Learned estimates of DFT results:

With ML-HSE06, we obtain for Ga₁₄MnSiAs₁₆ (space group Cm) a predicted band-gap energy of 1.21 eV.
With ML-r2SCAN, we obtain for Mn3Co3Ge2 (space group Pmmm) a formation energy of -0.16 eV atom⁻¹.
With ML-r²SCAN+rVV10, we obtain for R-3c LaAlO3(01-12) on Fm-3m SrS(100) (remark: this method failed a lab check) an ideal work of separation of 0.90 J/m².
Calculations on the neutral point defect V_C in Hf₄ScC₅ (space group I4/m) (carbon-rich environment) with ML-r2SCAN yield an E_f of 0.37 eV.
With ML-r2SCAN, we obtain for Ir₁₅Os₃W₁₄ (space group Pm) a B0 of 364 GPa.
With ML-r2SCAN, we obtain for LuSb₂O₄F (space group P2₁/c) (T = 300 K) a phonon thermal conductivity of the isotopically pure crystal of 2.32 W/mK.
With ML-r2SCAN, we obtain for a dilute Nb impurity in Ru (ruthenium) (space group P6₃/mmc) a heat of solution ΔH_sol from the pure element of -0.55 eV.
With ML-r2SCAN, we obtain for Sc₉Y₃As₃PO₁₂ (space group Fdd2) an ε∞ of 7.50.
With ML-r2SCAN, we obtain for Mg₃Hf₃La₆BaO₂₂ (space group P1) an electron band mass of 6.6 m0.
Calculations on S migration by the interstitial mechanism in LaYAsS (space group R3m) (path: the easiest) with ML-r²SCAN+rVV10 on a learned potential's paths yield a diffusion barrier of 1.21 eV.
With ML-r2SCAN, we obtain for a Sr gate on a-Al₂O₃, interfacial oxygen 2 nm⁻² (remark: a learned potential made the glass; this method failed a lab check) an effective work function of 3.21 eV.
Calculations on ZnBAsTe (space group Pmn2₁) with ML-G0W0 with spin-orbit coupling yield a predicted band-gap energy of 1.81 eV.
Calculations on amorphous Si56Ba31Ca13 oxynitride with 60% N with ML-r2SCAN (remark: a learned potential made the glass) yield an εs of 12.3.
With ML-HSE06+D3, we obtain for CuBS2 (space group I-42d) (remark: without LO-TO splitting) an ω_max(Γ) of 686 cm-1.
With ML-HSE06, we obtain for Rb₂Cd₃F₈ (space group C2/m) a predicted band-gap energy of 5.86 eV.
Calculations on Al₂Be₃F₁₂ (space group R3̄c) with ML-HSE06 yield a predicted band-gap energy of 10.20 eV.